Machine-learning estimates, not calculations

1. Fm-3m niobium nitride (100)/P6_3/mmc rhenium(10-10): ML-r2SCAN+rVV10 interface separation energy 3.42 J m-2
2. Fm-3m Co2FeAl(100)/Pnnm tetraindium triselenide (010): ML-r2SCAN+rVV10 (remark: this method failed a lab check: work of separation) interface separation energy 1.49 J m-2
3. I4/mmm diplatinum silicide (112)/Ia-3 lanthanum oxide (110): ML-r2SCAN+rVV10 (remark: this method failed a lab check: work of separation) interface separation energy 1.51 J m-2
4. I4/m Ti4O5(101)/I4/mcm pentatungsten trisilicide (110): ML-r2SCAN+rVV10 interface separation energy 3.83 J m-2
5. R-3m Ti8C5(0001)/P6_3/mmc AlTi4N3(0001): ML-r2SCAN+rVV10 interface separation energy 6.01 J m-2
6. Pnma bismuth trifluoride (010)/Fm-3m strontium selenide (100): ML-r2SCAN+rVV10 interface separation energy 0.56 J m-2
7. I4_1/amd tin(110)/Pmmn ruthenium diboride (110): ML-r2SCAN+rVV10 interface separation energy 1.9 J m-2
8. Amm2 potassium niobate (100)/Immm RbO(001): ML-r2SCAN+rVV10 interface separation energy 0.16 J m-2
9. Fm-3m SnF3(100)/F-43m HfPdSn(100): ML-r2SCAN+rVV10 interface separation energy 1.09 J m-2
10. vanadium disilicide (11−21) with a strontium(001) overlayer: ML-r2SCAN+rVV10 (remark: this method has passed no lab check, and failed one on pairs that react) work of interfacial separation per unit area 1.58 J m-2
11. Fddd RuGa2(001)/P6_3/mmc molybdenum ditelluride (0001): ML-r2SCAN+rVV10 interface separation energy 0.79 J m-2
12. Pmmn copper monotelluride (001)/P6_3mc zinc oxide (10-10): ML-r2SCAN+rVV10 (remark: this method failed a lab check: work of separation) interface separation energy 0.42 J m-2
13. Pm-3m VTc(110)/P6_3mc copper(I) iodide (11-20): ML-r2SCAN+rVV10 (remark: this method failed a lab check: work of separation) interface separation energy 1.53 J m-2
14. Cmcm scandium monogermanide (001)/R-3m Ge4As2Te7(0001): ML-r2SCAN+rVV10 (remark: this method failed a lab check: work of separation) interface separation energy 0.92 J m-2
15. Fm-3m CaF2(110) on Pnma SnS(100): ML-r2SCAN+rVV10 interface separation energy 0.4 J m-2
16. Fm-3m praseodymium dihydride (110)/P6_3mc lead iodide (0001): ML-r2SCAN+rVV10 (remark: this method failed a lab check: work of separation) interface separation energy 0.49 J m-2
17. Fddd titanium digermanide (111)/Fm-3m yttrium monoselenide (100): ML-r2SCAN+rVV10 interface separation energy 1.37 J m-2
18. I41md TaP(101) on Fd-3m Fe3O4(110): ML-r2SCAN+rVV10 interface separation energy 2.63 J m-2
19. P6_3/mmc scandium monotelluride (10-13)/R-3m RbTmS2(0001): ML-r2SCAN+rVV10 (remark: this method failed a lab check: work of separation) interface separation energy 0.43 J m-2
20. Fm-3m NbC(100) on Cmcm InBr(110): ML-r2SCAN+rVV10 (remark: this method failed a lab check: work of separation) interface separation energy 0.55 J m-2
21. P2/c gadolinium tantalate (010)/P4_12_12 tellurium dioxide (110): ML-r2SCAN+rVV10 interface separation energy 0.64 J m-2
22. Fm-3m platinum(100)/Cmcm zirconium disilicide (010): ML-r2SCAN+rVV10 interface separation energy 5.31 J m-2
23. P63/mmc Os(10-11) on C2/m AlNbO4(001): ML-r2SCAN+rVV10 (remark: this method failed a lab check: work of separation) interface separation energy 1.51 J m-2
24. P-6m2 tantalum nitride (11-20)/Im-3m sodium(110): ML-r2SCAN+rVV10 interface separation energy 1.42 J m-2
25. Im-3m Mo(110) on R-3 ZnTiO3(0001): ML-r2SCAN+rVV10 (remark: this method failed a lab check: work of separation) interface separation energy 1.7 J m-2
26. Pm-3m Pd3Sn(111)/P4/mmm titanium aluminide (110): ML-r2SCAN+rVV10 interface separation energy 3.23 J m-2
27. Ibam Ba2ZnBi2(010)/Fm-3m rubidium hexachlorotellurate (100): ML-r2SCAN+rVV10 interface separation energy 0.31 J m-2
28. F-43m silicon carbide (110)/Fddd indium oxyfluoride (101): ML-r2SCAN+rVV10 interface separation energy 2.91 J m-2
29. P4_2/n Zr3Ge(100)/I4/mcm dimolybdenum boride (001): ML-r2SCAN+rVV10 interface separation energy 4.19 J m-2
30. dinickel silicide (100) with a calcium(001) overlayer: ML-r2SCAN+rVV10 (remark: this method has passed no lab check, and failed one on pairs that react) work of interfacial separation per unit area 2.48 J m-2
31. Fm-3m gold(100)/Pa-3 zinc diselenide (100): ML-r2SCAN+rVV10 (remark: this method failed a lab check: work of separation) interface separation energy 0.88 J m-2
32. Mo(110) on In2O3(11−20) (corundum structure): ML-r2SCAN+rVV10 (remark: this method failed a lab check: a work of adhesion's change between two substrates) work of interfacial separation per unit area 3.13 J m-2